Estimates, from a fitted model

# ML-estimated low-frequency dielectric constant; ML-estimated band gap [electronvolts]; ML-estimated Young modulus [GPa]
AgBiCrWO8: 29.2 2.2 90
Ca2FeTeO6: 18.3 2.4 200
Na2MgCO4: 7.9 6.1 80
BaMnTeO6 (#149): 11.1 2.4 110
RbBr0.5I0.5: 4.80 6.1 14
Na9Nb5TiO19: 11.8 4.1 100
CsTaO3 (Amm2): 184 3.7 130
Ba4Si3O10: 11.7 6.3 90
Gd2CuSnO6: 16.7 2.2 170
Ca5Nb2Ta2O15: 34.0 4.0 190
YTaMn2O6: 21.5 2.9 180
Na2NbF7: 6.5 5.7 40
Ba2DyNbCe0.0169La0.0011O6.04: 41.1 3.8 200
CeNbO6Ti: 38.4 2.3 160
AlK4O6Sb: 9.0 4.1 73
Sr2EuNbO6: 31.5 3.5 170
HoBiTeS2: 43.5 0.61 56
Cs6Tb2AgCl13: 7.3 5.0 22
LiBa2Cl5O15: 6.6 7.5 29
GdBa2PO6: 18.9 5.7 150
Ca2NiTi2O7: 38.3 2.8 180
YGdO3: 20.0 5.8 180
AsCaCsO4 (R-3): 8.9 5.4 66
Ba3MnNb2S9: 31.2 1.4 70
K2AgAsSe4: 9.7 1.7 22
Ba1.94Sr0.06HoNbCe0.018O6.036: 39.9 3.8 210
HgSH2O5: 9.6 4.5 39
Rb3V5Sr2Zn3O19: 8.9 3.1 63
YCrTeO6: 12.3 2.9 200
Na1.7Ag0.3MoO4: 7.4 3.4 54
Ba1.6Sr0.4TbNd0.018NbO6.036: 39.2 3.8 180
Sr2TbCe0.0036Eu0.0144NbO6.04: 29.9 3.8 180